Estimates from a network trained on simulations for real and hypothetical materials.

- lithium molybdenum oxide LiMo2O5 in Cmcm, (023) surface plane: ML-RPBE DFT (RPBE) adsorption energy for H* -0.10 eV
- Mo5SiB2 in I4/mcm, (211) surface: ML-r2SCAN H adsorption energy (r2SCAN) -1.05 eV